Properties predicted by machine learning for real and hypothetical materials (not first-principles results):

[ML-DD-RSH-CAM] SiTiO4 (space group I41/a), O vacancy (remark: further charges may be stable): (+/0) CTL above the VBM = 4.7 eV
[ML-DD-RSH-CAM] tetragonal Cu4P8Si (space group I4_1/a), point defect C_P (remark: further charges may be stable): (+/0) CTL above the VBM = 0.1 eV
[ML-r²SCAN with HSE06 band edges] orthorhombic LiNa2Se4U (space group Fmmm), point defect Va_Li (remark: further charges may be stable): (+/0) CTL above the VBM = 0.3 eV
[ML-DD-RSH-CAM] tetragonal CdP2 (cadmium diphosphide) (space group P4_32_12), point defect Si_P (remark: further charges may be stable): (+/0) CTL above the VBM = 0.3 eV
[ML-r²SCAN with HSE06 band edges] orthorhombic BaO3Sr2 (space group Immm), point defect Tm_Ba (remark: further charges may be stable; 4f levels left out): (+/0) CTL above the VBM = 3.9 eV
[ML-r²SCAN with HSE06 band edges] tetragonal AlVO4 (aluminium orthovanadate) (space group I4_1/amd), point defect Mo_V (remark: further charges may be stable): (+/0) CTL above the VBM = 3.6 eV
[ML-r²SCAN with HSE06 band edges] BaO (space group P63/mmc), Y on Ba's site (remark: further charges may be stable): (+/0) CTL above the VBM = 3.8 eV
[ML-DFT-HSE06] orthorhombic RaSb2Sr2 (space group Pnma), point defect Sb_Sr (remark: further charges may be stable): (+/0) CTL above the VBM = 0.7 eV